# ML estimates for known or invented materials (not simulated directly)

Calculations on ordered TaSn0.5Si1.5 (Pmmn, #59) with ML-r²SCAN yield a predicted band gap of 0.00 eV. With ML-r²SCAN, we obtain for CdSnS2 (R-3m, #166) a predicted band gap of 0.34 eV.